Surrogate-model predictions for materials that may not exist:

Sb<sub>2</sub>C<sub>2</sub>Se<sub>2</sub>SF<sub>12</sub> (I4/m)
functional: ML-r2SCAN and r2SCAN+rVV10
static dielectric constant ε<sub>0</sub>: 4.86

Si<sub>5</sub>H<sub>4</sub>NiP<sub>2</sub>O<sub>5</sub> (P2<sub>1</sub>)
functional: ML-r2SCAN and r2SCAN+rVV10
static dielectric constant ε<sub>0</sub>: 4.91

Bi<sub>2</sub>Te<sub>2</sub>O<sub>7</sub> (P2/c)
functional: ML-r2SCAN
static dielectric constant ε<sub>0</sub>: 27.1

Bi3InSe6 (R3m)
functional: ML-r2SCAN and r2SCAN+rVV10
static dielectric constant ε<sub>0</sub>: 50.1

BaCuAs (I4<sub>1</sub>md)
functional: ML-r2SCAN and r2SCAN+rVV10
static dielectric constant ε<sub>0</sub>: 20.0

Ca12SeSO10 (C2/m)
functional: ML-r2SCAN and r2SCAN+rVV10
static dielectric constant ε<sub>0</sub>: 13.8

TlHSO4 (P21/m)
functional: ML-r2SCAN+U
static dielectric constant ε<sub>0</sub>: 13.0

Sb<sub>2</sub>Te<sub>2</sub>O<sub>5</sub>(TeO<sub>3</sub>)<sub>2</sub> (P2<sub>1</sub>/c)
functional: ML-r2SCANh
static dielectric constant ε<sub>0</sub>: 20.4

K<sub>6</sub>Ba<sub>6</sub>Cu<sub>4</sub>Si<sub>8</sub>O<sub>29</sub> (Cc)
functional: ML-r2SCAN and HSE06
static dielectric constant ε<sub>0</sub>: 9.8

NaMn<sub>2</sub>Bi<sub>2</sub>Se<sub>4</sub>Br<sub>5</sub> (P-6)
functional: ML-r2SCAN+rVV10 and PBEsol+U
static dielectric constant ε<sub>0</sub>: 21.7

PtCrSnO<sub>6</sub> (P4<sub>2</sub>nm)
functional: ML-PBE0
static dielectric constant ε<sub>0</sub>: 18.3

NaInSe<sub>2</sub> (Pna2<sub>1</sub>)
functional: ML-r2SCAN
static dielectric constant ε<sub>0</sub>: 7.5